| Formula | Space group | Case | Method | CBM effective mass [m_0] |
|---|---|---|---|---|
| Cs2PoCl6 | Fm-3m | - | ML-r2SCAN+rVV10 | 0.69 |
| Sr3La2MgBi2O12 | C2 | - | ML-r2SCAN meta-GGA | 0.63 |
| Mg3BN3 | P4/mmm | - | ML-r2SCAN+rVV10, without spin-orbit coupling, over all directions | 0.30 |
| In31RuO32 | I4mm | - | ML-r2SCAN meta-GGA | 0.275 |
| Ca2MnAgBiSbCl12 | P-31c | - | ML-r2SCAN+rVV10 | 1.46 |
| Ga2Sb2Se | C2/m | - | ML-r2SCAN+rVV10 | 0.202 |
| Na2UGeO6 | P42/m | - | ML-r2SCAN meta-GGA | 39 |
| SiH6BeCl3P | Pc | - | ML-r2SCAN+rVV10 | 1.35 |
| sodalite-type Li4Al3Si3O12Cl | - | - | ML-r2SCAN meta-GGA | 0.52 |
| Sn(SeO4)2 | Pc | carriers: electrons | ML-HSE06 with spin-orbit coupling where it matters, over all directions | 0.51 |
| AgC2Se2O6F6 | P-1 | - | ML-r2SCAN+rVV10 | 9.7 |
| ScFeSi12P8 | Ccce | - | ML-r2SCAN+rVV10 | 1.01 |
| C2H4Cl2Pt | P43 | - | ML-r2SCAN+rVV10 | 1.78 |
| MgCdFe4O8 | R3m | - | ML-r2SCAN+U | 3.1 |
| K2NiBr4 | Pbam | - | ML-r2SCAN+U | 8.2 |
| Rb2KUO4 | C2/m | - | ML-r2SCAN+U | 4.0 |
| GaIrCl6 | C2 | - | ML-r2SCAN+rVV10 | 3.3 |
| C18Tl16Cl2N4O2S2 | P-1 | - | ML-r2SCAN+rVV10 | 0.73 |
| CaCd2S2O | R3m | - | ML-r2SCAN meta-GGA | 0.249 |
| Na3ScCr2S6 | C2/m | - | ML-r2SCAN meta-GGA | 2.19 |
| Nd4GaLaSe9 | Aea2 | - | ML-r2SCAN meta-GGA | 0.81 |
| Cs2KUBr6 | Fm-3m | - | ML-r2SCAN+U+rVV10 | 0.92 |
| AgBiCuSbS4 | Pmn21 | - | ML-r2SCAN meta-GGA | 0.51 |
| Al2WO6 | P321 | - | ML-r2SCAN+U | 2.17 |